These notes report only estimates from a machine-learned model of what the named methods would give, not calculations or measurements. Some random noise has been added.

Estimated r2SCAN relaxed separation energy per unit area for the La(001)-on-YF3(010) (β-YF3 structure) interface carrying 1.67 ML of C (remark: not checked against measurements): about 0.8 J/m².
Turning to Ag(111)/TaN-ended Ta2N(11-21) (ε-Fe2N structure) with 7.8 atoms/nm² of S between film and substrate (remark: not checked against measurements), the estimated r2SCAN film-substrate work of separation (including relaxation, with the impurity remaining on the surface where it is more stable) amounts to 0.6 J/m².
The work of adhesion (energy per area to part the interface into relaxed surfaces, leaving the impurity where the energy is lower) for the Cr(110)/N-ended antiperovskite-type Ti3AlN(001) interface with 7.9e14 H atoms per square centimetre (remark: this method has passed no lab check, and failed one on pairs that react), according to estimated r2SCAN+rVV10, is about 2.4 J/m².
With exchange and correlation described by estimated r2SCAN+rVV10, the work of separation for Nb-ended aluminium diboride-type NbB2(0001) coated with Au(111), with B at 3.0 atoms per nm² at the boundary (remark: this method has passed no lab check, and failed one on pairs that react) is 4.2 J/m².
Method: estimated r2SCAN; property: work of separation (relaxed separated slabs minus the joined interface, per unit area, with the impurity on its preferred side); structure: rock salt-type NbC(110) covered first with 11.1 atoms/nm² of H and then with Au(111) (remark: not checked against measurements); value: 0.8 J/m2.
Entry for the Mo(110)-on-CoSi(110) (FeSi structure) interface carrying 1.4e15 S atoms per square centimetre (remark: not checked against measurements): estimated r2SCAN relaxed separation energy per unit area = 1.2 J/m².
For reference, the estimated r2SCAN+rVV10 work of separation after relaxation for Pt(001) on α-cristobalite-type SiO2(111) with Al at an areal density of 6.7 nm^-2 where the two meet (remark: this method failed a lab check: a work of adhesion's change between two substrates) is 1.5 J/m².
With exchange and correlation described by estimated r2SCAN+rVV10, the work of separation (relaxed, with the impurity staying on whichever surface gives the lower energy) for an interface holding O at an areal density of 6.2 nm^-2 between RuAl(110) and LaAlO3(10-14) (rhombohedral perovskite structure) (remark: this method failed a lab check: a work of adhesion's change between two substrates) is about 2.3 J/m².
The impurity-modified work of separation that estimated r2SCAN+rVV10 assigns to a film of AgMg(110) on LaScO3(100) (orthorhombic perovskite structure) with 5.5 atoms/nm² of Cl at the interface (remark: this method failed a lab check: a work of adhesion's change between two substrates) is about 1.08 J/m2.
Applied to tetragonal zirconia-type ZrO2(101) covered first with 0.60 ML of Cl and then with Cu3Au(111) (remark: this method failed a lab check: a work of adhesion's change between two substrates), estimated r2SCAN+rVV10 gives the relaxed work of separation (impurity left on the energetically preferred surface) as 0.5 J/m².
